Surrogate-model predictions

{"formula": "Sc(0001) on HfC(001) (rock salt structure)", "xc": "estimated r²SCAN+rVV10", "remark": "this method has passed no lab check, and failed one on pairs that react", "ideal work of separation (W_sep) [J/m2]": 2.81}
{"formula": "P4/mmm MnAl(001) on P42/nmc Zn3P2(001)", "xc": "estimated r²SCAN+rVV10", "remark": "this method failed a lab check: work of separation", "separation work [J/m2]": 2}
{"formula": "orthorhombic LaScO3(001)/cubic NaBr(110)", "xc": "estimated r²SCAN+rVV10", "separation work [J/m2]": 1}
{"formula": "Y(0001) coating on corundum-structured Al2O3(11−20)", "xc": "estimated r²SCAN+rVV10", "remark": "this method failed a lab check: a work of adhesion's change between two substrates", "ideal work of separation (W_sep) [J/m2]": 2.18}